| Formula | Symmetry | Case | Functional | Remark | Result |
|---|---|---|---|---|---|
| amorphous SiO2/HfO2 interface modified by an oxide layer of 75 at.% Sr and 25 at.% Mg on a cation basis | - | - | ML-r²SCAN | a learned potential made the glass; this method failed a lab check; the HfO2 is largely crystalline | change in threshold voltage -1.007 V |
| SrZn2Sn2 | I4/mmm | V(Sr)[0] defect, strontium chemical potential at its upper limit | ML-DFT-LDA | - | formation energy E_f 2.52 eV |
| LiSb(BO3)2 | R-3 | - | ML-HSE | - | E_f -2.09 eV/atom |
| amorphous SiO2/HfO2 interface modified by an oxide layer of 75 at.% Pb and 25 at.% B on a cation basis | - | - | ML-r²SCAN | a learned potential made the glass; this method failed a lab check; the HfO2 is largely crystalline | change in threshold voltage -0.856 V |
| cubic BaO(100) covered by orthorhombic In4Te3(100) | - | - | ML-r²SCAN+rVV10 | this method failed a lab check | work of separation per unit area 0.56 J m-2 |
| NiAl(110) on top of Ti-ended Ti5Si3(0001) (Mn5Si3 type) | - | - | ML-r²SCAN+rVV10 | this method failed a lab check | interface separation energy 2.99 J m-2 |
| AcN4 | P2_1/c | - | ML-r²SCAN+rVV10 | - | rigidity modulus 33.5 GPa |
| 2L-Bi2S3 | - | - | ML-r²SCAN+rVV10 | this method failed a lab check | separation energy per unit area 0.271 J m-2 |
| amorphous Te-Se-Ge-P (23 at.% Se, 16 at.% Ge and 14 at.% P, balance Te) | - | - | ML-r²SCAN+rVV10 | a learned potential made the glass | Young's modulus 18.4 GPa |
| Ca2CdAs2 | Cmc21 | - | ML-HSEsol | - | optical permittivity ε_opt 8.9 |
| MnFe6 | Cmcm | - | ML-r²SCAN | - | direction-averaged coefficient of linear thermal expansion (CLTE) at 300 K 13.0 ppm/°C |
| ThMg34B70 | P6/m | - | ML-r²SCAN | - | intraband plasma frequency 2.61 eV |
| nickel | - | dilute limit of Mg doping | ML-r²SCAN | - | E_sol relative to the pure solute element -0.01 eV |
| amorphous Zr-Mo-N-Ni (18 at.% Mo, 9 at.% N and 4 at.% Ni, balance Zr) | - | - | ML-r²SCAN | a learned potential made the glass; the modulus is about 15% above a fully relaxed glass's | Young's modulus 90 GPa |
| F in Cu at 700 K | - | - | ML-r²SCAN | - | free energy of grain boundary segregation -0.92 eV |
| PbSnO3/BaTiO3 heterojunction, strained to SrZrO3 (001) | - | - | an ML model of a dielectric-dependent hybrid + spin-orbit coupling | this method failed a lab check | CBO (BaTiO3 − PbSnO3) -0.17 eV |
| Lu8MgIn8Ir8Pd7 | I-4m2 | - | ML-r²SCAN | - | rigidity modulus 52 GPa |
| CuGaCrO4 | C2/c | neutral Ga vacancy, Ga-rich | ML-r²SCAN+U | - | formation energy E_f 6.12 eV |
| amorphous P72N28 at 2.645 g/cm³ | - | - | ML-r²SCAN+rVV10 | a learned potential made the glass | ΔE_f -0.19 eV/atom |
| crystalline W3Ta on top of Al2O3 | - | - | ML-r²SCAN | a learned potential made the glass | ideal work of separation with unrelaxed surfaces 2.79 J m-2 |
| SrZr0.5Ti0.5O3/NaTa0.5Nb0.5O3 heterojunction, strained to SrTiO3 (001) | - | - | an ML model of a dielectric-dependent hybrid + spin-orbit coupling | this method failed a lab check | CBO (NaTa0.5Nb0.5O3 − SrZr0.5Ti0.5O3) -0.80 eV |
| amorphous C79Al21 oxynitride with 57% N | - | - | ML-r²SCAN+rVV10 | a learned potential made the glass | ΔE_f -1.34 eV/atom |
| Ga0.8Al0.2O1.5/single-layer WS2 heterojunction | - | - | ML-r²SCAN with hybrid band edges | a learned potential made the glass; this method failed a lab check | conduction-band offset ΔE_c (barrier for electrons) 0.02 eV |
| Ga4SnSe8 | R3m | - | ML-HSEsol | - | estimated band-gap energy 0.48 eV |
| NdSCl | P2_1/c | - | ML-r²SCAN+rVV10 | - | K_0 61 GPa |
| KCaTaS2O2 | P21/c | - | ML-r²SCAN+rVV10 | - | electron effective mass m* 1.63 m_e |
| W7ThSe16 | P-6m2 | Se(Th) defect, under the most favorable growth conditions for the defect | ML-r²SCAN+rVV10 with HSE06 band edges | further charges may be stable | formation energy with the Fermi level at midgap 1.81 eV |
| BaTi6Fe7 | R-3 | (21-34) surface | ML-r²SCAN | - | electron work function 3.00 eV |
| Mg2NbN3 | C2/m | Mg(Nb) defect | ML-r²SCAN with HSE06 band edges | further charges may be stable | ε(0/-1) − E_v 0.00 eV |
| amorphous silicon tellurium boron oxide (Si0.88Te0.1B0.02O1.99) | - | - | ML-r²SCAN with HSE06's shift | a learned potential made the glass; this method failed a lab check | estimated Tauc gap 5.22 eV |
| barium zirconium trisulfide | Cc | - | ML-r²SCAN | - | rigidity modulus 25.2 GPa |
| crystalline La on amorphous ZrO2 | - | - | ML-r²SCAN | a learned potential made the glass; this method failed a lab check | effective work function (EWF) 3.56 eV |